Rough figures, taken from calculations and perturbed at random.

The approximate HSE06 hybrid DFT value of the association energy for neutral defects (isolated defects minus complex) for the H-H pair (H_i–H_i) in baddeleyite (zirconium(IV) oxide) is 2.85 eV.
For a system consisting of the C-B pair (C_Si–B_Si) in 3C-carborundum (F-43m), the approximate HSE06 hybrid DFT association energy for E_F at the VBM (isolated defects minus complex) is 1.3 eV.
For monoclinic Y2MoO6(100) on a tetragonal SrTiN2(001) substrate, the conduction band offset of Y2MoO6 with respect to SrTiN2 at the approximate r2SCAN+rVV10 with HSE06 band edges level of theory is about -0.97 eV.
In the approximate r2SCAN meta-GGA description of palladium containing dissolved iodine at 600 kelvin, the minimum segregation energy is about -1.02 eV.
If approximate r2SCAN+rVV10 is used for delafossite PtCoO2(0001)/C49 ZrSi2(021), the resulting work of interfacial separation is about 6.38 J/m2.
For Fd-3m Si(100) on P-62m SrP(10-10), approximate r2SCAN+rVV10 with HSE06 band edges gives the valence band offset of Si with respect to SrP as -0.13 eV.
The short answer is that the approximate r2SCAN meta-GGA lowest obtained energy ΔE_min at 3.85 Å defect spacing and charge +1, measured from the closest-pair configuration for the P-C pair (P_Si–C_Si) in elemental silicon is -0.37 eV.
